# ML estimates (not first-principles results)

With ML-r²SCAN, we obtain for TiNa₄Te₄ [C2/m] an isotopically pure average lattice thermal conductivity at 300 K (r2SCAN, BTE) of 0.49 W/mK. With ML-HSE06+SOC, we obtain for Ge/GaAs0.6875Sb0.3125 on Hg0.25Mg0.75Se(001) (remark: this method failed a lab check) a VBM of Ge relative to GaAs₀.₆₈₇₅Sb₀.₃₁₂₅ of 0.34 eV. With ML-r2SCAN+rVV10 with HSE06 band edges, we obtain for the TiN(100)/α-In₂Se₃ monolayer (tetrahedral In down) junction (remark: this method failed a lab check) an n-SBH of -0.11 eV. With ML-r²SCAN, we obtain for the NiSi/CdTe(110) metal-semiconductor junction an interfacial energy per unit area (γ_int) of 1.34 J m-2. With ML-r2SCAN+D4, we obtain for Ti₂GeSe₂ (0001) [P3̄c1] a surface energy of 0.12 J m-2. With ML-GGA-PBEsol, we obtain for ZrTaGe3 [P63/mmc] a formation energy per atom of -0.47 eV atom⁻¹. Calculations on β-Al0.75In0.5Ga0.75O3/β-Al0.5Ga1.5O3 on β-Al2O3(010) with an ML model of a dielectric-dependent hybrid+SOC (remark: this method failed a lab check) yield a VBM of β-Al₀.₇₅In₀.₅Ga₀.₇₅O₃ relative to β-Al₀.₅Ga₁.₅O₃ of 0.09 eV. Calculations on a native oxygen interstitial (Oᵢ) in CaMgO₂ [R3̄m] (at the allowed chemical potentials that minimize its formation energy) with ML-r2SCAN with HSE06 band edges (remark: further charges may be stable) yield a defect formation energy with EF halfway between the VBM and CBM of 2.56 eV.